* hafnium (P63/mmc), dilute limit of W doping: ML-DFT-r2SCAN heat of solution from its element 1.38 eV